# Neural-network predictions for materials that may not exist

an ML model of a dielectric-dependent hybrid + SOC gives the interface of PbHfO$_3$ with K$_{0.5}$Na$_{0.5}$Ta$_{0.25}$Nb$_{0.75}$O$_3$, (001) orientation, at the in-plane lattice constant of BiScO$_3$ (remark: this method failed a lab check) a CBM of K$_{0.5}$Na$_{0.5}$Ta$_{0.25}$Nb$_{0.75}$O$_3$ relative to PbHfO$_3$ of -0.99 eV.

an ML model of a dielectric-dependent hybrid + SOC gives the interface of BiY₀.₂₅Al₀.₇₅O₃ with CaZrO₃, coherently strained to (001)-oriented SrTiO₃ (remark: this method failed a lab check) a CBM of CaZrO$_3$ relative to BiAl$_{0.75}$Y$_{0.25}$O$_3$ of 2.08 eV.

an ML model of a dielectric-dependent hybrid + SOC gives the interface of PbZrO$_3$ with Ca$_{0.5}$Pb$_{0.5}$ZrO$_3$, (001) orientation, at the in-plane lattice constant of Ba$_{0.5}$Pb$_{0.5}$SnO$_3$ (remark: this method failed a lab check) a CBM of Ca$_{0.5}$Pb$_{0.5}$ZrO$_3$ relative to PbZrO$_3$ of 1.12 eV.

an ML model of a dielectric-dependent hybrid + SOC predicts that the interface of β-Al$_{0.25}$In$_{0.5}$Ga$_{1.25}$O$_3$ with β-Al$_{0.25}$Ga$_{1.75}$O$_3$, (001) orientation, at the in-plane lattice constant of β-Al$_{0.5}$Ga$_{1.5}$O$_3$ (remark: this method failed a lab check) has a CBM of β-Al$_{0.25}$Ga$_{1.75}$O$_3$ relative to β-Al$_{0.25}$In$_{0.5}$Ga$_{1.25}$O$_3$ of 0.45 eV.